Estimated by a model fitted to DFT

[ML-estimated DFT-HSE06] monoclinic HfO2 in P21/c, K on Hf's site next to Lu on Hf's site (remark: shallow levels aren't counted): (0/+) thermodynamic transition level above the valence band edge = 0.5 eV
[ML-DFT-HSE06] Cu₂O in Pn-3m, nitrogen–lithium complex (N_O–Li_Cu) (remark: shallow levels aren't counted): (-/0) thermodynamic transition level above the valence band edge = 0.96 eV
[ML-DFT-r2SCAN] SiC in F-43m, Cu migration by the interstitial mechanism, 3C, charge +2: migration barrier = 1.95 eV
[ML-predicted DFT-HSE06] w-AlN, sodium–hafnium complex (Naᵢ–Hf_Al): complex binding energy (energy released on pairing) for (Hf_Al–Naᵢ)⁰ from Hf_Al⁻ + Naᵢ⁺ = 1.3 eV
[ML-DFT-r2SCAN] ZrO2 in P21/c, Si migration by the interstitial mechanism, monoclinic, charge 0: migration barrier = 2.23 eV
[ML-estimated DFT-HSE06] alpha-Al₂O₃, tantalum–iron complex (Ta_Al–Fe_Al) (remark: shallow levels aren't counted): (3-/2-) thermodynamic transition level above the valence band edge = 7.78 eV